Surrogate-model predictions

According to ML-estimated HSE06, B incorporated on the Ga sublattice paired with Sn incorporated on the Ga sublattice in beta-Ga2O3 has a binding energy of the complex (positive = bound) for EF at midgap of 0.14 eV. According to surrogate HSE06, Hf on Al's site next to interstitial K in alpha-Al2O3 (space group R-3c) (remark: shallow levels aren't counted) has a (0/-) level relative to the valence band maximum of 7.59 eV. At the ML-predicted HSE06 level, Ag interstitial migration in rocksalt MgO (space group Fm-3m, #225) (neutral) shows a migration barrier of 0.26 eV. At the ML-estimated HSE06 level, Cl incorporated on the N sublattice paired with a N interstitial in 2H-AlN shows a binding energy of the complex (positive = bound) for neutral pair from neutral constituents of 3.74 eV. According to estimated HSE06, Al incorporated on the Zr sublattice paired with Co in an interstitial position in monoclinic ZrO2 (remark: shallow levels aren't counted) has a (+/0) level relative to the valence band maximum of 3.08 eV. According to ML-estimated HSE06, F incorporated on the C sublattice paired with Cr in an interstitial position in 4H-SiC has a binding energy of the complex (positive = bound) for F_C^× + Cr_i^× → (F_C-Cr_i)^× of 2.62 eV. According to estimated HSE06, W incorporated on the Hf sublattice paired with Cu in an interstitial position in monoclinic HfO2 (space group P2_1/c, #14) has a binding energy of the complex (positive = bound) for W_Hf^•• + Cu_i^• → (W_Hf-Cu_i)^••• of -0.03 eV. According to ML-predicted HSE06, Be incorporated on the Zn sublattice paired with K in an interstitial position in zincblende ZnSe (space group F-43m, #216) has a binding energy of the complex (positive = bound) for Be_Zn^× + K_i^• → (Be_Zn-K_i)^• of 0.1 eV. At the ML-estimated HSE06 level, Mo interstitial migration in zincblende CdTe (space group F-43m, #216) (+2 charge state) shows a migration barrier of 0.98 eV. At the surrogate HSE06 level, C incorporated on the O sublattice paired with I incorporated on the N sublattice in sinoite (Si2N2O) (remark: shallow levels aren't counted) shows a (+/0) level relative to the valence band maximum of 2.86 eV. According to ML-predicted HSE06, Be on Sr's site next to Cd on Ti's site in tetragonal SrTiO3 (space group I4/mcm) (remark: shallow levels aren't counted) has a (0/2-) level relative to the valence band maximum of 0.92 eV. At the surrogate HSE06 level, migration of the Se_O–V_O pair in rhombohedral LiTaO3 (space group R3c, #161) (neutral) shows a migration barrier of 3.65 eV. At the estimated HSE06 level, Se on O's site next to a vacancy of O in wurtzite ZnO (space group P63mc) (remark: shallow levels aren't counted) shows a (2+/0) level relative to the valence band maximum of 1.63 eV. According to ML-estimated HSE06, Cd incorporated on the Si sublattice paired with Li in an interstitial position in β-Si3N4 has a binding energy of the complex (positive = bound) for Cd_Si′ + Li_i^• → (Cd_Si-Li_i)^× of 1.04 eV. According to ML-estimated r2SCAN, Mn migration by the interstitial mechanism in SnO2 (space group P42/mnm) (rutile, charge +1) has a migration barrier of 0.67 eV. At the ML-predicted HSE06 level, Cr incorporated on the Ge sublattice paired with P incorporated on the Ge sublattice in zincblende SiGe (an ordered alloy) shows a binding energy of the complex (positive = bound) for EF at the CBM of 0.14 eV. According to estimated HSE06, Ag incorporated on the Hf sublattice paired with Te incorporated on the O sublattice in HfZrO4 (space group Pc, #7) (an ordered alloy) has a binding energy of the complex (positive = bound) for EF at midgap of 1.03 eV. According to ML-estimated r2SCAN, migration of the La_N–V_N pair in rocksalt ZrN (space group Fm-3m, #225) has a migration barrier of 3.97 eV. At the surrogate HSE06 level, migration of the Ni_In–V_In pair in bixbyite In2O3 (space group Ia-3, #206) (-4 charge state) shows a migration barrier of 1.89 eV. At the ML-predicted HSE06 level, Si interstitial migration in zincblende ZnS (space group F-43m, #216) (-2 charge state) shows a migration barrier of 1.04 eV. At the ML-predicted HSE06 level, an Ag substitutional paired with a Cl substitutional in diamond cubic Si (space group Fd-3m, #227) shows a binding energy of the complex (positive = bound) for neutral pair from neutral constituents of 3.05 eV. At the ML-estimated HSE06 level, N incorporated on the O sublattice paired with Ta incorporated on the Hf sublattice in hafnon (HfSiO4) shows a binding energy of the complex (positive = bound) for N_O′ + Ta_Hf^× → (N_O-Ta_Hf)′ of 0.38 eV. According to surrogate HSE06, N incorporated on the O sublattice paired with Nb incorporated on the Ge sublattice in rutile GeO2 (space group P4_2/mnm, #136) has a binding energy of the complex (positive = bound) for N_O′ + Nb_Ge^• → (N_O-Nb_Ge)^× of 0.71 eV. At the ML-r2SCAN level, S migration by the interstitial mechanism in AlAs (space group F-43m) (zinc-blende, charge 0) shows a migration barrier of 1.12 eV. At the ML-estimated HSE06 level, Pd interstitial migration in α-quartz SiO2 (space group P3_221, #154) (+2 charge state) shows a migration barrier of 0.52 eV. At the surrogate HSE06 level, Te interstitial migration in fluorite-type CaF2 (space group Fm-3m, #225) (+6 charge state) shows a migration barrier of 3.18 eV. According to ML-predicted HSE06, P on N's site next to interstitial C in wurtzite GaN (space group P63mc) (remark: shallow levels aren't counted) has a (3+/2+) level relative to the valence band maximum of 0.25 eV. According to surrogate HSE06, Be incorporated on the Ga sublattice paired with Te incorporated on the As sublattice in zincblende GaAs has a binding energy of the complex (positive = bound) for Be_Ga′ + Te_As^• → (Be_Ga-Te_As)^× of 0.48 eV. At the surrogate r2SCAN level, migration of the F_Si–V_Si pair in fluorite-type NiSi2 (space group Fm-3m, #225) shows a migration barrier of 1.74 eV. At the estimated HSE06 level, a S substitutional paired with Na in an interstitial position in cubic diamond (C) shows a binding energy of the complex (positive = bound) for S_C′ + Na_i^• + e⁻ → (S_C-Na_i)′ of 3.01 eV. At the surrogate HSE06 level, O incorporated on the N sublattice paired with Y incorporated on the B sublattice in hexagonal BN (remark: shallow levels aren't counted) shows a (0/-) level relative to the valence band maximum of 5.05 eV. At the surrogate r2SCAN level, Mn interstitial migration in rutile TiO2 (space group P4_2/mnm, #136) (neutral) shows a migration barrier of 0.83 eV.